Estimated by a model fitted to DFT

β-Ga2O3, Na on Ga's site next to interstitial Mn / estimated HSE06 / stabilization energy of the pair in Na_Ga(-1) + Mn_i(+3) → Na_Ga–Mn_i(+2) 2.42 eV
zinc-blende ZnTe, Hf on the Zn site paired with a Zn vacancy [-2] / ML-predicted HSE06 / energy barrier for diffusion (excluding formation) 1.64 eV
monoclinic HfO2, F at a site normally held by O as a nearest neighbour of the Mn-on-Hf substitution / ML-estimated HSE06 (remark: shallow levels aren't counted) / (0/-1) level measured from the valence band maximum 2.48 eV
wurtzite AlN, complex of hafnium on the aluminum site and substitutional silicon on the nitrogen sublattice / ML-predicted HSE06 / binding energy with pair and constituents neutral 3.34 eV
4H-SiC (P63mc), Se on Si's site next to Se on Si's site / surrogate HSE06 / reaction energy gain for Se_Si(+2) + Se_Si(+2) → Se_Si–Se_Si(+4) -1.9 eV
theta-Al2O3, Ge substituting for Al as a nearest neighbour of a single Sb atom replacing Al / estimated HSE06 (remark: shallow levels aren't counted) / ε(-1/-3) referenced to the valence band edge 6.53 eV
beta-Si3N4, Br at a site normally held by N in the first coordination shell of C substituting for N / ML-predicted HSE06 / binding energy (positive if they attract) (Br_N(-2) + C_N(-1) → Br_N–C_N(-3)) -0.61 eV
c-Si, Pd_Si substitution beside substitutional C on the Si sublattice / surrogate HSE06 / fixed-charge binding energy (q = -1) 0.52 eV
cubic Y2O3, Al_Y substitutional defect in the first coordination shell of a single Mg atom replacing Y / ML-HSE06 (remark: shallow levels aren't counted) / -1/-2 thermodynamic level (from VBM) 5.56 eV
bulk hexagonal BN, nearest-neighbor pair of S in place of one N atom and Ge on the B site / ML-HSE06 (remark: shallow levels aren't counted) / transition level above valence band (+2/+1) 1.54 eV
HfSiO4, +3 state of Co_i, zircon-type / ML-r2SCAN / migration barrier 0.94 eV
bulk 2H-WS2, nearest-neighbour pair of a single Nb atom replacing W and W substituting for S / ML-HSE06 / charge-neutral pair binding energy 0.27 eV
quartz-type GeO2, nearest-neighbour configuration of a single Cr interstitial and an extra H atom between lattice sites / ML-estimated HSE06 (remark: shallow levels aren't counted) / +3/+2 charge-state transition energy above the VBM 2.4 eV
zinc-blende GaAs, nearest-neighbour pair of the O_As substitutional defect and one Li atom in an interstitial position / ML-predicted HSE06 (remark: shallow levels aren't counted) / +2/0 ionization level above the VBM 0.46 eV
zinc-blende InP, La at a site normally held by In in the first coordination shell of the Mo-on-In substitution / ML-predicted HSE06 (remark: shallow levels aren't counted) / transition level above valence band (+3/+2) 0.19 eV
bixbyite In2O3 (Ia-3), La atom occupying an In site next to a S atom occupying an O site / ML-HSE06 / binding energy (positive if they attract) (La_In(0) + S_O(0) → La_In–S_O(0)) -0.12 eV
wurtzite GaN (P63mc), hafnium substituting for gallium paired with a nitrogen interstitial / surrogate HSE06 / complex binding energy with E_F at the conduction band's bottom 1.47 eV
zinc-blende SiGe, complex of a missing germanium atom and the vanadium interstitial, ordered alloy structure / ML-estimated HSE06 hybrid DFT (remark: shallow levels aren't counted) / transition level below conduction band (+1/0) 0.95 eV
zinc-blende ZnS, substitutional Lu on the Zn sublattice paired with substitutional Na on the Zn sublattice / surrogate HSE06 / fixed-charge binding energy (q = 0) 0.46 eV
HfZrO4 (Pc), nearest-neighbor pair of Si at a Zr site and La replacing a Hf atom, an ordered alloy / surrogate HSE06 / equilibrium binding energy at the host's own trapped hole's level 0.6 eV
m-ZrO2, Ga at a site normally held by O immediately neighbouring an interstitial O atom / ML-estimated HSE06 (remark: shallow levels aren't counted) / location of ε(-3/-4) above the valence band edge 4.76 eV
zinc-blende CdTe (F-43m), Cr_i interstitial beside a Cd interstitial / ML-HSE06 (remark: shallow levels aren't counted) / ε(+3/+2) referenced to the valence band edge 0.2 eV
alpha-quartz SiO2, nearest-neighbor pair of an extra, interstitial Si atom and a Li_i interstitial / ML-estimated HSE06 / equilibrium binding energy at the conduction band's bottom 0.78 eV
alpha-SnO (P4/nmm), vacancy on the Sn sublattice paired with Zr on the Sn sublattice at nearest-neighbour distance / ML-predicted HSE06 / Fermi-level-dependent binding energy at the conduction band's bottom 0.1 eV